# Values estimated by a neural network for materials that may not exist

According to ML-r²SCAN+rVV10 with HSE06 band edges, the HfN (100)–single-layer PtTe2 interface (remark: this method failed a lab check) has a Schottky barrier to the conduction band of 0.7 eV.
According to ML-r²SCAN+rVV10, HfNi12Rh2Sr3 (Cm) has a shear modulus of 55 GPa.
At the ML-r²SCAN level, Ir11RhTa7W19 (R-3m) shows a plasma frequency of 3.4 eV.
According to ML-r²SCAN, AgAuBa2Zn (P21/m) has a plasma frequency of 2.6 eV.
According to ML-r²SCAN, a-Fe49Co19Ge32 (remark: a learned potential made the glass) has a static dielectric constant of 15.
According to an ML model of a dielectric-dependent hybrid with spin–orbit coupling, the β-Al1.25In0.25Ga0.5O3/β-(AlxGa1−x)2O3 (x = 0.625) heterojunction, (−201) orientation, at the in-plane lattice constant of β-Ga2O3 (remark: this method failed a lab check) has a CBM of β-Al1.25Ga0.75O3 relative to β-Al1.25In0.25Ga0.5O3 of 0.2 eV.
At the ML-r²SCAN+rVV10 level, non-crystalline Hf66Sb8P8S18 (remark: a learned potential made the glass) shows a formation energy per atom of -0.8 eV atom⁻¹.
At the ML-HSE level, KGeP (P63mc) shows an estimated bandgap energy of 1.3 eV.
At the ML-r²SCAN+rVV10 level, non-crystalline 82.4MgO·9.9Al2O3·7.7SrO (remark: a learned potential made the glass) shows an E-modulus of 117 GPa.
At the ML-r²SCAN level, copper dissolved at low concentration in Li (Fm-3m) shows a solution energy referenced to the solute's elemental chemical potential of 0.1 eV.
According to ML-r²SCAN+rVV10, the NiSi2 (110)–single-layer α-In2Se3 (tetrahedral In down) interface has an unrelaxed work of separation W_sep of 0.3 J/m2.
At the ML-HSE level, interstitial S (S_i) in BiS3Sc (R3c) (remark: further charges may be stable) shows a (+/0) charge transition level above the VBM of 0.5 eV.
According to ML-r²SCAN+rVV10 with HSE06 band edges, a missing Br atom (v_Br) in BrMgN (R-3m) (at the chemical potential limit most favorable to the defect) (remark: further charges may be stable) has a defect formation enthalpy with the Fermi energy at midgap of 1.0 eV.
At the ML-RPBE level, a (120) slab of GeNiZr (Pnma) shows a N adsorption energy (RPBE) of -0.9 eV.
At the ML-r²SCAN level, the (10-10) surface of Ho2CuGe3 (P3m1) shows a workfunction of 3.4 eV.
According to ML-r²SCAN, a-Ni66Si26B8 (remark: a learned potential made the glass; the modulus is about 15% above a fully relaxed glass's) has an E-modulus of 138 GPa.